Neural-network predictions for known or invented materials (not simulated directly):

We ran ML-r²SCAN with HSE06 band edges on the CuTe/Si(111) metal-semiconductor junction, with segregated Te (remark: this method failed a lab check) and found that its Φ_Bn is 0.29 eV.